Task: estimate the ML-G0W0 with spin-orbit coupling result for Na$_{4}$CdSe$_{3}$ [C2/c].
Answer: estimated band gap 3.20 eV